## C21H14N2O (P21)
ML-r²SCAN results
remark: without LO-TO splitting
highest phonon wavenumber at q = 0 (without LO–TO splitting): 3235 cm^-1